| crystal | symmetry | functional | cohesive energy per atom [eV/atom] |
|---|---|---|---|
| Pa6Ga5Co3Mo2Rh9 | Ima2 | ML-r2SCAN | 5.68 |
| Cd9SnS10 | C2 | ML-r2SCAN | 2.85 |
| SrCa2MoN4 | Pbca | ML-r2SCAN | 5.00 |
| CaPdPtTi2 | P4/nmm | ML-r2SCAN | 5.01 |
| V4NiGa | Cmmm | ML-r2SCAN | 4.57 |
| Cd2GaTe3I | P2_1 | ML-r2SCAN+rVV10 | 2.55 |
| Tl8TiO6 | R-3 | ML-r2SCAN | 3.80 |
| Co5SbTe | P2_1/m | ML-r2SCAN+rVV10 | 4.18 |
| LaCeCu2O2Te2 | Cmc21 | ML-r2SCAN | 5.29 |
| Pd5InW2 | Cmmm | ML-r2SCAN | 4.98 |
| NaY2Tl3Hf2O12 | I41/acd | ML-r2SCAN | 5.62 |
| LaCeSe2F2 | P4mm | ML-r2SCAN | 5.77 |
| CaYRhGe | Amm2 | ML-r2SCAN | 4.64 |
| Zn2Co3AlS8 | P-43m | ML-r2SCAN | 3.93 |
| Zr3Cu5Sn4SbPd4 | Pm | ML-r2SCAN | 4.45 |
| Fr3SrZn2F9 | P-3m1 | ML-r2SCAN | 4.07 |